La2CuHfO6 (P21/c) / ML-HSE06 / estimated band gap 3.35 eV
C8H8FN3O5Ru (P-1) / ML-HSE06 / estimated band gap 3.56 eV
strontium arsenide SrAs2 (R-3c) / an ML model of an optimally tuned hybrid with spin-orbit coupling / estimated band gap 0.94 eV
Mg2Y3SbS8 (R-3m) / ML-HSE06 / estimated band gap 2.12 eV
calcium chromium nitride Ca2CrN3 (Cmce) / ML-HSE06 / estimated band gap 1.25 eV
Rb2MgCrF6 (I4/mmm) / ML-HSE06 / estimated band gap 3.97 eV
vanadium iron germanide VFeGe2 (P2_1) / ML-HSE06 / estimated band gap 0.00 eV
Ge5S3O2 (P6_3) / ML-HSE06 / estimated band gap 2.28 eV
B26P3 (R-3m) / ML-HSE06 / estimated band gap 3.08 eV
gadolinium chromium fluoride GdCrF6 (R-3) / ML-GW (G0W0@r2SCAN) / estimated band gap 7.32 eV
barium lead uranium oxide Ba2PbUO6 (Fdd2) / ML-HSE06 / estimated band gap 3.23 eV
C5H3NBr2 (Fmm2) / ML-HSE06 / estimated band gap 4.14 eV
strontium chromium telluride SrCr2Te4 (Imma) / ML-HSE06 / estimated band gap 0.00 eV
SiLaMnSnO6 (P2_1/m) / ML-HSE06 / estimated band gap 2.82 eV
P10H8O4 (C2/c) / ML-HSE06 / estimated band gap 3.58 eV
potassium barium bromide KBa2Br5 (Immm) / ML-HSE06 / estimated band gap 4.95 eV